# A fitted model's guesses for possibly hypothetical materials (not simulated directly)

Formula	Space group	Functional	Remark	Result
monoclinic Fe₄Mn₄GeSi₃	Pm, monoclinic	ML-DFT-r2SCAN	-	net moment 1.608 μB per atom
Dy3CeSe4	Cmmm	ML-r2SCAN+rVV10	-	Young's modulus 101 GPa
orthorhombic ordered Sr₀.₅Ca₀.₅Ga	Imm2, orthorhombic	ML-DFT-r2SCAN	-	resistivity times mean free path 22.3 ×10⁻¹⁶ Ω m²
Cu (001)/OsB₂ (210) interface	-	ML-r2SCAN+rVV10	this method failed a lab check	work of adhesion (at most twice the metal's surface energy) 3.24 J/m²
hexagonal RuMgP	P-62m, hexagonal	ML-DFT-r2SCAN	-	width of hyperbolic range 0.278 eV
orthorhombic Sc₃MgCa₂Na₃Se₉	Cmcm, orthorhombic	ML-r2SCAN+rVV10 shifted to the HSE06 gap	-	onset of direct absorption at 10 per μm 3.06 eV
tetragonal PdPt₄Ti₅	P4/mmm, tetragonal	ML-DFT-r2SCAN	-	least unscreened plasma energy over polarisations 4.27 eV
hexagonal CuAlMg₄	P6₂22, hexagonal	ML-DFT-r2SCAN	-	highest plasma frequency 5.17 eV